Estimates for ideal, clean interfaces

Calculations on the Cu(001)/W5Si3-type Mo5Si3(101) interface with surrogate r2SCAN+rVV10 (remark: this method has passed no lab check, and failed one on pairs that react) yield a separation work of 3.57 J/m^2.
With surrogate r2SCAN+rVV10, we obtain for β-Ta2N(10-10) on AlB2-type YSi2(10-10) an ideal work of separation (W_sep) of 3.02 J/m^2.
With surrogate r2SCAN+rVV10, we obtain for P-421c Pd4Se(100) on Fm-3m BaO(100) (remark: this method failed a lab check: work of separation) an ideal work of separation (W_sep) of 1.44 J/m^2.
Calculations on cementite-type Cr3C(011) on cubic LaNi2(100) with surrogate r2SCAN+rVV10 yield an ideal work of separation (W_sep) of 3.6 J/m^2.
With surrogate r2SCAN+rVV10, we obtain for orthorhombic TiGe2(010) on L12 ThRh3(111) an ideal work of separation (W_sep) of 3.34 J/m^2.
Calculations on bcc Ta(111) on monoclinic Pt3Si(11-1) with surrogate r2SCAN+rVV10 yield an ideal work of separation (W_sep) of 5.06 J/m^2.
Calculations on tetragonal FePt(101) on rhombohedral MgPSe3(0001) with surrogate r2SCAN+rVV10 (remark: this method failed a lab check: work of separation) yield an ideal work of separation (W_sep) of 1.1 J/m^2.
Calculations on rock-salt TbN(100) on cubic Sc2O3(100) with surrogate r2SCAN+rVV10 yield an ideal work of separation (W_sep) of 1.53 J/m^2.